# ML estimates for known or invented materials

With an ML model of a dielectric-dependent hybrid + SOC, we obtain for Ba0.5Pb0.5Zr0.5Ti0.5O3/SrZr0.75Hf0.25O3 on Ba0.5Pb0.5TiO3(001) (remark: this method failed a lab check) a conduction band step from Ba₀.₅Pb₀.₅Zr₀.₅Ti₀.₅O₃ to SrZr₀.₇₅Hf₀.₂₅O₃ of 1.5 eV. Calculations on β-Al0.75In0.25GaO3/β-Al0.75In0.5Ga0.75O3 on β-Al0.5Ga1.5O3(−201) with an ML model of a dielectric-dependent hybrid + SOC (remark: this method failed a lab check) yield a conduction band step from β-Al₀.₇₅In₀.₂₅GaO₃ to β-Al₀.₇₅In₀.₅Ga₀.₇₅O₃ of -0.4 eV. With an ML model of a dielectric-dependent hybrid + SOC, we obtain for the junction between β-Al₀.₂₅In₀.₂₅Ga₁.₅O₃ and β-Al₁.₂₅Ga₀.₇₅O₃, coherently strained to (010)-oriented β-Ga₂O₃ (remark: this method failed a lab check) a conduction band step from β-Al₀.₂₅In₀.₂₅Ga₁.₅O₃ to β-Al₁.₂₅Ga₀.₇₅O₃ of 1.3 eV. With an ML model of a dielectric-dependent hybrid + SOC, we obtain for the junction between PbHf₀.₂₅Ge₀.₇₅O₃ and LaAl₀.₂₅Ga₀.₇₅O₃, coherently strained to (001)-oriented Ba₀.₅Sr₀.₅TiO₃ (remark: this method failed a lab check) a conduction band step from PbHf₀.₂₅Ge₀.₇₅O₃ to LaAl₀.₂₅Ga₀.₇₅O₃ of 1.9 eV.